# Learned estimates of DFT results (not calculations)

When hexagonal ordered Zr0.5Ti0.5Si2 [P6/mmm, no. 191] is calculated with ML-r2SCAN, the 550 nm reflectance is 51.5 %.
We ran ML-r2SCAN on ZrNiAs2 [P63/mmc] and found that its 550 nm reflectance is 48.7 %.
When tetragonal Cu2IrPdRh12 [P4/mmm, no. 123] is calculated with ML-r2SCAN, the 550 nm reflectance is 79.3 %.
When orthorhombic UTiB4 [Pbam, no. 55] is calculated with ML-r2SCAN, the 550 nm reflectance is 49.7 %.